Approximate values from a learned model for real and hypothetical materials (not first-principles results).

According to ML-r²SCAN+rVV10, BaPdScSe3 [P21/m] has a lowest unscreened intraband plasma energy over electric-field directions of 0.5 eV.